| Formula | Symmetry | System | Functional | Remark | Result |
|---|---|---|---|---|---|
| MgCdTe2 | P-4m2 | Te on Cd's site | ML-HSE | further charges may be stable | transition level above valence band (+1/0) 0.65 eV |
| Sr3Ti3Ga2Pd9O30 (010) | No. 6 | - | ML-r²SCAN | - | ionization potential 6.05 eV |
| 2L-YOCl | - | - | ML-r2SCAN+rVV10 | this method failed a lab check | work of separation 0.266 J/m² |
| non-crystalline Ba34.1Lu17.6O24.2N24.2 | - | - | ML-r2SCAN with HSE06's shift | a learned potential made the glass; this method failed a lab check | estimated Tauc gap 2.45 eV |
| C6H10FNO4 | No. 85 | - | ML-HSE | - | estimated band gap 7.12 eV |
| Sc3Te4N2 | I41/a | - | ML-r2SCAN, quasi-harmonic to first order | - | mean linear thermal expansion at 300 K by r2SCAN 15.6 10⁻⁶/K |
| La in Mo at 700 K | - | - | ML-r²SCAN | - | free energy of segregation to grain boundaries -2.15 eV |
| Rb2TeO4 (010) | No. 62 | - | ML-r2SCAN+rVV10 | - | surface energy 0.39 J/m² |
| amorphous SiO2/HfO2 with an oxide layer of 50% Mo and 50% In, at 10.9×10¹⁴ cations/cm² | - | - | ML-r²SCAN | a learned potential made the glass; this method failed a lab check; the HfO2 is largely crystalline | threshold shift -0.194 V |
| K2FeCo30Au6 | No. 2 | - | ML-r²SCAN | - | plasma frequency 4.02 eV |
| Zn4Ge4As3P3N2 | No. 15 | - | ML-r2SCANh | - | estimated band gap 1.19 eV |
| Na8Sn3 | No. 166 | - | ML-r²SCAN | - | shear modulus 11.8 GPa |